# Neural-network predictions for possibly hypothetical materials

[ML-DFT-r2SCAN] SrY3B4O12 (R32) (remark: without LO-TO splitting): highest zone-center phonon frequency = 1265 cm⁻¹
[ML-DFT-r2SCAN] magnesium technetium fluoride MgTcF6 (P2_1/c) (remark: without LO-TO splitting): highest zone-center phonon frequency = 661 cm⁻¹
[ML-r2SCAN+U] V3ScMn2Mg8LiO15 (Cm) (remark: without LO-TO splitting): highest zone-center phonon frequency = 634 cm⁻¹
[ML-DFT-r2SCAN] titanium vanadium oxide TiV5O12 (R-3m) (remark: without LO-TO splitting): highest zone-center phonon frequency = 927 cm⁻¹
[ML-DFT-r2SCAN] Ra2CuO2Br (R-3m) (remark: without LO-TO splitting): highest zone-center phonon frequency = 640 cm⁻¹
[ML-r2SCAN+U] titanium vanadium molybdenum oxide TiV2Mo3O14 (Cc) (remark: without LO-TO splitting): highest zone-center phonon frequency = 971 cm⁻¹
[ML-r2SCAN+rVV10] Bi4Te5Se (Cm) (remark: without LO-TO splitting): highest zone-center phonon frequency = 154 cm⁻¹
[ML-DFT-r2SCAN] Be3B2O3N2 (R3m) (remark: without LO-TO splitting): highest zone-center phonon frequency = 1141 cm⁻¹
[ML-DFT-r2SCAN] Cs2GeAs2O6 (P-3m1) (remark: without LO-TO splitting): highest zone-center phonon frequency = 818 cm⁻¹
[ML-r2SCAN+rVV10] barium platinum telluride Ba3PtTe2 (Immm) (remark: without LO-TO splitting): highest zone-center phonon frequency = 118 cm⁻¹
[ML-r2SCAN+rVV10] Ga3Li3Te2Se4 (P6_3/mmc) (remark: without LO-TO splitting): highest zone-center phonon frequency = 391 cm⁻¹
[ML-r2SCAN+rVV10] Sn2Tl3Mn2RbTe8 (P-1) (remark: without LO-TO splitting): highest zone-center phonon frequency = 201 cm⁻¹
[ML-DFT-r2SCAN] sodium magnesium iridium hydride NaMgIrH6 (F-43m) (remark: without LO-TO splitting): highest zone-center phonon frequency = 2181 cm⁻¹
[ML-DFT-r2SCAN] barium chromium sulfide Ba2CrS4 (P2_1/m) (remark: without LO-TO splitting): highest zone-center phonon frequency = 451 cm⁻¹
[ML-DFT-HSE06] silver titanium tantalum oxide AgTi6Ta3O20 (C2) (remark: without LO-TO splitting): highest zone-center phonon frequency = 934 cm⁻¹
[ML-r2SCAN+rVV10] AgC5Mg3NH4S (C2) (remark: without LO-TO splitting): highest zone-center phonon frequency = 3105 cm⁻¹
[ML-r2SCAN+U] iron phosphate (Pna2_1) (remark: without LO-TO splitting): highest zone-center phonon frequency = 1191 cm⁻¹
[ML-DFT-r2SCAN] NaAu(SbO3)4 (P21/c) (remark: without LO-TO splitting): highest zone-center phonon frequency = 832 cm⁻¹
[ML-DFT-r2SCAN] Hg3SeCl4 (P2_13) (remark: without LO-TO splitting): highest zone-center phonon frequency = 281 cm⁻¹
[ML-DFT-r2SCAN] copper aluminum oxide CuAl5O8 (F-43m) (remark: without LO-TO splitting): highest zone-center phonon frequency = 798 cm⁻¹
[ML-DFT-r2SCAN] FeCaOS (P6_3mc) (remark: without LO-TO splitting): highest zone-center phonon frequency = 610 cm⁻¹
[ML-DFT-r2SCAN] silver cadmium phosphide Ag2Cd3P10 (R3m) (remark: without LO-TO splitting): highest zone-center phonon frequency = 482 cm⁻¹
[ML-r2SCAN+rVV10] Bi32Te35Se8S5 (P2/c) (remark: without LO-TO splitting): highest zone-center phonon frequency = 233 cm⁻¹
[ML-DFT-r2SCAN] Y2O2S (P-3m1) (remark: without LO-TO splitting): highest zone-center phonon frequency = 472 cm⁻¹